Rough figures, taken from calculations and perturbed at random

Formula	Case	Method	Binding energy of the complex formed via Sn_Hf(0) + Cu_i(+2) → Sn_Hf–Cu_i(+2) [eV]
monoclinic HfO2	nearest-neighbour pair of a single Cu interstitial and Sn substituting for Hf	approximate HSE06	-0.27